Surrogate-model predictions

Q: What does ML-predicted r2SCAN give for vacancy-mediated N_O (V_O partner) with charge -1 in HfO2 (P21/c) (monoclinic)?
A: The migration barrier is 3.01 eV.

Q: What does ML-predicted HSE06 give for Mg on Zn's site next to interstitial O in crystalline InGaZnO4, with Ga and Zn ordered in rows?
A: The Fermi-level-dependent binding energy at the conduction band's bottom is 0.35 eV.

Task: estimate the ML-predicted HSE06 result for Re on the Ce sublattice immediately neighbouring a single Li interstitial in fluorite CeO2 (remark: shallow levels aren't counted).
Answer: +1/0 level relative to the VBM 3.02 eV

Q: What does ML-estimated HSE06 give for Y_int with charge +3 in ZrO2 (tetragonal)?
A: The migration barrier is 2.45 eV.

Task: estimate the surrogate HSE06 result for the nearest-neighbour pair of La at a site normally held by Ga and substitutional C on the O site in beta-Ga2O3 (C2/m).
Answer: association energy for C_O(0) + La_Ga(0) → C_O–La_Ga(0) -0.42 eV

Task: estimate the ML-predicted HSE06 result for W replacing an In atom beside Mo substituting for In in bixbyite In2O3.
Answer: binding energy (positive if they attract) (Mo_In(+1) + W_In(+3) → Mo_In–W_In(+4)) -0.9 eV

Q: What does ML-estimated HSE06 give for a nearest-neighbor pair of interstitial cobalt and a magnesium atom occupying a tin site in rutile SnO2?
A: The binding energy (positive if they attract) (between neutral defects) is 5.36 eV.

Task: estimate the estimated HSE06 result for K on the Al sublattice directly beside the As_N substitutional defect in wurtzite AlN (remark: shallow levels aren't counted).
Answer: (+2/+1) level measured from the valence band maximum 1.2 eV

Task: estimate the surrogate HSE06 result for the La_Ga-H_i pair in wurtzite GaN (remark: shallow levels aren't counted).
Answer: transition level above valence band (+1/-1) 2.93 eV

Task: estimate the estimated HSE06 result for P on N's site next to Ti on Si's site in β-Si3N4 (remark: shallow levels aren't counted).
Answer: thermodynamic charge transition level (0/-1) from the valence band 3.59 eV

Q: What does ML-predicted HSE06 give for As on C's site next to Ti on C's site in diamond (remark: shallow levels aren't counted)?
A: The E_C − ε(+2/+1) is 4.74 eV.

Q: What does ML-estimated HSE06 give for the Nb-on-Y substitution next to substitutional Be on the Y site in cubic Y2O3 (remark: shallow levels aren't counted)?
A: The transition level above valence band (-1/-2) is 5.42 eV.

Q: What does estimated HSE06 give for the B_Mg-C_O complex in MgO (Fm-3m)?
A: The reaction energy gain for B_Mg(+1) + C_O(-1) → B_Mg–C_O(0) is 2.62 eV.

Q: What does surrogate r2SCAN give for La in interstitial configuration with charge +3 in zinc-blende ZnSe?
A: The migration barrier is 1.28 eV.

Task: estimate the surrogate r2SCAN result for Re on the Si site paired with a Si vacancy carrying total charge -1 in SiC (P63mc) (4H).
Answer: energy barrier for diffusion (excluding formation) 4.03 eV

Q: What does surrogate r2SCAN give for Ga in interstitial configuration [-1] in α-quartz SiO2?
A: The energy barrier for diffusion (excluding formation) is 0.62 eV.